Surrogate-model predictions

We ran estimated HSE06 on a nearest-neighbor pair of a cobalt atom at an interstitial site and zinc substituting for aluminum in α-Al2O3 in R-3c (remark: shallow levels aren't counted) and found that its +2/+1 thermodynamic level (from VBM) is 1.32 eV.
We ran estimated HSE06 on a single As atom replacing O as a nearest neighbour of one La atom in place of a host Hf atom in HfO2 in Pca21 (remark: shallow levels aren't counted) and found that its transition level above valence band (+6/+4) is 1.16 eV.
When Ta on the Zr site beside a Re_Hf substitution in HfZrO4 in Pc (an ordered alloy) is calculated with ML-HSE06 (remark: shallow levels aren't counted), the transition level above valence band (-2/-3) is 5.14 eV.
When the Cd_W-V_W complex in 2H-WSe2 in P63/mmc is calculated with ML-predicted HSE06 (remark: shallow levels aren't counted), the -2/-3 charge-state transition energy above the VBM is 1.31 eV.
We ran estimated HSE06 on an interstitial F atom paired with the C vacancy at nearest-neighbour distance in 4H-SiC (remark: shallow levels aren't counted) and found that its transition level above valence band (+3/+2) is 0.43 eV.
We ran surrogate HSE06 on Ca on Sr's site next to a vacancy of Sr in antiferrodistortive SrTiO3 (remark: shallow levels aren't counted) and found that its +1/0 thermodynamic level (from VBM) is 0.47 eV.
We ran ML-HSE06 on As on Ga's site next to Zn on Ga's site in β-Ga2O3 in C2/m (remark: shallow levels aren't counted) and found that its ε(+2/+1) − E_V is 0.32 eV.
When the F_i defect paired with the O_i defect at nearest-neighbour distance in SiGe, ordered as zinc blende (the real alloy is random) is calculated with ML-predicted HSE06 (remark: shallow levels aren't counted), the thermodynamic charge transition level (+1/-1) from the valence band is 0.39 eV.